Neural-network predictions for materials that may not exist (not calculations)

Q: What does ML-r2SCAN+rVV10 and r2SCAN give for Na4Sr2SiP4 (space group Cc)?
A: The Fröhlich coupling constant α for electrons is 1.10.

Q: What does ML-r2SCAN give for monoclinic ZrMo2O8 (space group C2/c)?
A: The Fröhlich coupling constant α for electrons is 2.77.

Q: What does ML-r2SCAN give for KNaThCl6 (space group P-1)?
A: The Fröhlich coupling constant α for electrons is 21.0.

Task: estimate the ML-r2SCAN result for Sm2Gd3In11O24 (space group P1).
Answer: Fröhlich coupling constant α for electrons 1.38

Q: What does ML-r2SCAN give for Sr2YAsO6 (space group P21/c)?
A: The Fröhlich coupling constant α for electrons is 2.24.

Q: What does ML-r2SCAN+rVV10 and r2SCAN give for YMg2Be2SbTe4Se3 (space group C2)?
A: The Fröhlich coupling constant α for electrons is 1.07.

Q: What does ML-r2SCAN give for TlH2AsO3 (space group Pna21)?
A: The Fröhlich coupling constant α for electrons is 4.5.

Q: What does ML-r2SCAN give for LiTlV2O7 (space group C2)?
A: The Fröhlich coupling constant α for electrons is 3.9.

Task: estimate the ML-r2SCAN result for MgHfMoO6 (space group P42nm).
Answer: Fröhlich coupling constant α for electrons 3.8

Task: estimate the ML-r2SCAN result for ordered Sr0.5Ca0.5O (space group Pnma).
Answer: Fröhlich coupling constant α for electrons 2.64

Q: What does ML-r2SCAN give for PtPo7O16 (space group C2)?
A: The Fröhlich coupling constant α for electrons is 2.63.

Task: estimate the ML-r2SCAN result for Ge2ON2 (space group Cmc21).
Answer: Fröhlich coupling constant α for electrons 0.98

Q: What does ML-r2SCAN+rVV10 and r2SCAN give for Ag2MnSnSe2S2 (space group Fmm2)?
A: The Fröhlich coupling constant α for electrons is 0.291.

Task: estimate the ML-r2SCAN result for CsBi(SCP)4 (space group P21212).
Answer: Fröhlich coupling constant α for electrons 2.95

Q: What does ML-r2SCAN give for Zn2InAsTe2 (space group P-1)?
A: The Fröhlich coupling constant α for electrons is 0.194.